Machine-learning estimates, not calculations

monoclinic HfO2 [P21/c], As on Hf's site next to Ti on Hf's site by surrogate HSE06 (remark: shallow levels aren't counted) -> transition level for -1/-2 relative to the VBM 3.93 eV
θ-Al2O3 [C2/m], Sn in place of one Al atom next to Sr on the Al site by ML-estimated HSE06 (remark: shallow levels aren't counted) -> thermodynamic charge transition level (0/-2) from the valence band 5.49 eV
4H-SiC, N_C substitutional defect immediately neighbouring the Co_i defect by surrogate HSE06 (remark: shallow levels aren't counted) -> +1/0 level, VBM-referenced 2.31 eV